- Mg2CrVO6 in R3: ML-r2SCAN+U vibrational Helmholtz free energy at 200 K 70.0 meV per atom
- Br8H10N4O2Sb4Tl3 in P-1, no. 2: ML-r2SCAN+rVV10 vibrational Helmholtz free energy at 200 K 101.3 meV per atom
- Hf2La2O7 in Fd-3m, no. 227: ML-r²SCAN vibrational Helmholtz free energy at 200 K 42.9 meV per atom
- AlGaSnZn in P-6m2, no. 187: ML-r²SCAN vibrational Helmholtz free energy at 200 K -8.6 meV per atom